Surrogate-model predictions

Zr3Al3C5(0001) (P6_3/mmc)/CaMg2Sb2(0001) (P-3m1) junction | estimated r²SCAN+rVV10 (remark: this method failed a lab check: work of separation) | work of separation (WoS) 1.1 J/m2
YGe3(010) (Cmcm)/NaInSe2(10-14) (R-3m) junction | estimated r²SCAN+rVV10 (remark: this method failed a lab check: work of separation) | work of separation (WoS) 1.6 J/m2
I4/m Ti4O5(001) on Fm-3m ZrN(100) | estimated r²SCAN+rVV10 | work of separation (WoS) 2 J/m2
CoSn2(100) (I4/mcm)/PtTe2(0001) (P-3m1) junction | estimated r²SCAN+rVV10 | work of separation (WoS) 0.7 J/m2
BeO(11-20) (P6_3mc)/GeTe(111) (Fm-3m) junction | estimated r²SCAN+rVV10 | work of separation (WoS) 0.3 J/m2
BiVO4(010) (Pbcn)/AlGa3N4(010) (Cm) [wurtzite (11-20)] junction | estimated r²SCAN+rVV10 | work of separation (WoS) 1.7 J/m2
Sb(0001)/ReB2(11−20) (rhenium diboride structure) interface | estimated r²SCAN+rVV10 (remark: this method has passed no lab check, and failed one on pairs that react) | interfacial cleavage energy 1.9 J/m2
CuZn(110) on NiSi(210) (MnP structure) | estimated r²SCAN+rVV10 (remark: this method has passed no lab check, and failed one on pairs that react) | interfacial cleavage energy 2.8 J/m2
Co(10-10) (P6_3/mmc)/NbRu(101) (P4/mmm) junction | estimated r²SCAN+rVV10 | work of separation (WoS) 4.7 J/m2
Pd3Sn(111) (Pm-3m)/CaZn2As2(0001) (P-3m1) junction | estimated r²SCAN+rVV10 (remark: this method failed a lab check: work of separation) | work of separation (WoS) 1.5 J/m2
I4/m Hf5Te4(110) on Pm-3m ErMg(100) | estimated r²SCAN+rVV10 | work of separation (WoS) 1.7 J/m2
ScS(100) (Fm-3m)/Sc2C(01-11) (P-3m1) junction | estimated r²SCAN+rVV10 | work of separation (WoS) 1.1 J/m2
P63/mcm Zr5Si3(10-10) on Fm-3m Al(111) | estimated r²SCAN+rVV10 | work of separation (WoS) 3.3 J/m2
TaNi3(010) (Pmmn)/GdTaO4(010) (P2/c) junction | estimated r²SCAN+rVV10 (remark: this method failed a lab check: work of separation) | work of separation (WoS) 1.9 J/m2
P63/mmc Ti3Al(10-10) on P63/mmc MoS2(0001) | estimated r²SCAN+rVV10 (remark: this method failed a lab check: work of separation) | work of separation (WoS) 2 J/m2
PtP2(110) (Pa-3)/Sb2Se3(101) (Pnma) junction | estimated r²SCAN+rVV10 | work of separation (WoS) 0.8 J/m2
TaB2(0001) (P6/mmm)/TiS2(0001) (P-3m1) junction | estimated r²SCAN+rVV10 (remark: this method failed a lab check: work of separation) | work of separation (WoS) 2.9 J/m2
Nb(100) (Im-3m)/RuO2(100) (P4_2/mnm) junction | estimated r²SCAN+rVV10 | work of separation (WoS) 5.5 J/m2
Nb3B2(110) (P4/mbm)/Ni3Sn4(20-1) (C2/m) junction | estimated r²SCAN+rVV10 | work of separation (WoS) 3.3 J/m2
Hf(10-11) (P6_3/mmc)/BaCl2(001) (Pnma) junction | estimated r²SCAN+rVV10 (remark: this method failed a lab check: work of separation) | work of separation (WoS) 0.9 J/m2
Fm-3m Cu(100) on Pm-3m HfIr3(100) | estimated r²SCAN+rVV10 | work of separation (WoS) 4.2 J/m2
Ti3AlN(100) (Pm-3m)/Fe(100) (Im-3m) junction | estimated r²SCAN+rVV10 | work of separation (WoS) 5.4 J/m2
Al(001)/LiAlO2(100) (γ-LiAlO2 structure) interface | estimated r²SCAN+rVV10 (remark: this method failed a lab check: a work of adhesion's change between two substrates) | interfacial cleavage energy 0.4 J/m2
Hf3Te2(001) (I4/mmm)/Zn(10-10) (P6_3/mmc) junction | estimated r²SCAN+rVV10 | work of separation (WoS) 0.5 J/m2
Pna21 ZnCl2(010) on I-4m2 KGa3(112) | estimated r²SCAN+rVV10 | work of separation (WoS) 0.8 J/m2
V6Si5(011) (Ibam)/ZrSi2(021) (Cmcm) junction | estimated r²SCAN+rVV10 | work of separation (WoS) 2.8 J/m2
P4/mmm MnAl(001) on F-43m TiPtGe(100) | estimated r²SCAN+rVV10 (remark: this method failed a lab check: work of separation) | work of separation (WoS) 3.2 J/m2
In(101) (I4/mmm)/Nb4AlC3(0001) (P6_3/mmc) junction | estimated r²SCAN+rVV10 | work of separation (WoS) 3.1 J/m2
Au(111) (Fm-3m)/HfS3(001) (P2_1/m) junction | estimated r²SCAN+rVV10 (remark: this method failed a lab check: work of separation) | work of separation (WoS) 0.5 J/m2
SrGa4(103) (I4/mmm)/V2GaC(10-10) (P6_3/mmc) junction | estimated r²SCAN+rVV10 | work of separation (WoS) 1.5 J/m2
ZrC(100) (Fm-3m)/GaAs(110) (F-43m) junction | estimated r²SCAN+rVV10 (remark: this method failed a lab check: work of separation) | work of separation (WoS) 1.3 J/m2
CuAu(101)/La2O3(0001) (A-type sesquioxide structure) interface | estimated r²SCAN+rVV10 (remark: this method failed a lab check: a work of adhesion's change between two substrates) | interfacial cleavage energy 0.8 J/m2